Estimated by a model fitted to DFT

Task: estimate the ML-predicted r2SCAN+rVV10 result for a Cr2AlC(0001)/Na(100) junction.
Answer: work of separation 1.3 J m-2

Task: estimate the ML-predicted r2SCAN+rVV10 result for a WC(11-20)/Ni(100) junction.
Answer: work of separation 4.8 J m-2